Predictions of a model fitted to DFT for materials that may not exist (not first-principles results):

Compound; Symmetry; System; Functional; Remark; Result
Y2In7Sb7Se10; P4_2/nmc, no. 137; absolute temperature 300 K; ML-r2SCAN+rVV10; -; lattice thermal conductivity without isotope scattering 1.34 W/mK
CaMgAsN; P1; (100) surface; ML-r2SCAN+rVV10; -; surface energy 0.90 J/m²
AlxGa1−xN (x = 0.1875)–In0.125Al0.5Ga0.375N heterointerface on ZnO(0001); -; -; ML-HSE06 + SOC; this method failed a lab check; conduction band offset E_c(In0.125Al0.5Ga0.375N) − E_c(Al0.1875Ga0.8125N) 0.03 eV
Nb5Si2Bi4W3C6; P1, no. 1; -; ML-r2SCAN, from the Fermi surface; -; direction-averaged plasma frequency 3.33 eV
HfBe2; P6_3/mmc, no. 194; -; ML-r²SCAN; -; intrinsic resistivity at 300 K 39.2 μΩ-cm
Pd(111) on top of KYS2(10-14); -; -; ML-r2SCAN+rVV10; this method failed a lab check; work of separation per unit area 1.48 J/m²
bilayer TiSnTe4; -; -; ML-r2SCAN+rVV10; this method failed a lab check; separation energy per unit area 0.343 J/m²
TbBiO2Cl2; P4mm, no. 99; -; ML-r2SCAN+rVV10; without LO-TO splitting; maximum zone-center phonon frequency (no LO-TO splitting) 508 1/cm
Ar(100) covered by ZrTe2(0001); -; -; ML-r2SCAN+rVV10 with HSE06 band edges; this method failed a lab check; electron Schottky barrier 4.33 eV
platinum diarsenide; P-1, no. 2; -; ML-r2SCAN+D4; -; E_f -0.47 eV atom⁻¹
film of TiAl(101) on NiSi(111) (MnP type); -; -; ML-r2SCAN+rVV10; this method failed a lab check; interface separation energy 3.51 J/m²
InAs0.9375Sb0.0625/In0.4375Ga0.5625Sb on In0.0625Al0.9375Sb(001); -; -; ML-HSE06 + SOC; this method failed a lab check; conduction band offset E_c(In0.4375Ga0.5625Sb) − E_c(InAs0.9375Sb0.0625) 0.75 eV
monolayer WSi2N4 on Td-WTe2; -; -; ML-r2SCAN+rVV10; -; unrelaxed work of adhesion 0.27 J/m²
monolayer ZrS3 on Ca2N; -; -; ML-r2SCAN+rVV10 with HSE06 band edges; this method failed a lab check; electron Schottky barrier 0.19 eV
CaZnAs; C2/m, no. 12; -; ML-HSE; -; electronic dielectric constant 10.5
Na4Ac3SbS8; R-3m, no. 166; -; ML-r2SCAN+rVV10; -; m_h* 1.51 m_e